Surrogate-model predictions

surrogate r2SCAN+rVV10 gives Pnma TiSi(001) on Pm-3m MgAg(110) a W_sep of 1.9 J/m².
surrogate r2SCAN+rVV10 predicts that CrB4 (001) on PtTe (0001) has a W_sep of 1.54 J/m².
surrogate r2SCAN+rVV10 gives TaGe2 (0001) on ZrIr3 (111) a W_sep of 4.58 J/m².
surrogate r2SCAN+rVV10 predicts that SrNbO3 (101) on Si (100) (remark: this method failed a lab check: work of separation) has a W_sep of 2.3 J/m².
surrogate r2SCAN+rVV10 predicts that FeAl3Si2 (100) on TiN (100) has a W_sep of 1.3 J/m².
surrogate r2SCAN+rVV10 gives YSi (001) on CuSe2 (001) a W_sep of 2.28 J/m².
surrogate r2SCAN+rVV10 predicts that Fm-3m Co2MnSn(110) on I4/mcm Mo5Ge3(110) has a W_sep of 3.68 J/m².
surrogate r2SCAN+rVV10 gives Mo (110) on Nb5N6 (0001) a W_sep of 2.34 J/m².
surrogate r2SCAN+rVV10 predicts that InGaAs2 (001) [zincblende (100)] on Ba4As2O (001) has a W_sep of 1.1 J/m².
surrogate r2SCAN+rVV10 predicts that VIr3 (100) on CuRhO2 (01-12) (remark: this method failed a lab check: work of separation) has a W_sep of 3.77 J/m².
surrogate r2SCAN+rVV10 gives TaRu (110) on NbGe2 (0001) a W_sep of 4.13 J/m².
surrogate r2SCAN+rVV10 predicts that YPt3 (110) on GaAs (100) (remark: this method failed a lab check: work of separation) has a W_sep of 3.01 J/m².